According to ML-DFT-r2SCAN, amorphous Si$_{0.31}$Sb$_{0.5}$S$_{0.19}$ (remark: a learned potential made the glass) has a static dielectric constant ε$_{0}$ of 20.8.
At the ML-DFT-HSE06 level, a H interstitial defect in hexagonal WSeS$_{4}$ (space group P$\bar{6}$m2, No. 187) (remark: further charges may be stable) shows a transition level ε(0/−) measured from the VBM of 0.96 eV.
At the ML-r2SCAN+rVV10 level, the (103) surface of HgIn2Se4 (space group I-4) shows an E$_{surf}$ of 0.56 J/m2.
According to ML-DFT-r2SCAN, the a-ZrO$_{2}$–Tc$_{3}$In interface (remark: a learned potential made the glass; this method failed a lab check) has an eWF of 4.13 eV.
At the ML-DFT-PBEsol level, a cubic BeRh$_{2}$Se$_{4}$(211) slab (space group Fd$\bar{3}$m, No. 227) shows an E$_{surf}$ of 0.96 J/m2.
According to ML-DFT-r2SCAN, orthorhombic KGaSb$_{4}$ (space group Pnma, No. 62) (remark: without LO-TO splitting) has a highest Γ-point phonon frequency of 215 cm-1.
At the ML-DFT-PBEsol level, a hexagonal Be$_{3}$O(10$\bar{1}$2) slab (space group P6$_{2}$22, No. 180) shows a workfunction of 4.19 eV.
According to ML-r2SCAN+rVV10, a tetragonal Sr$_{5}$ZrTi$_{4}$O$_{15}$(210) slab (space group P4, No. 75) has an ionization potential (IP) of 5.72 eV.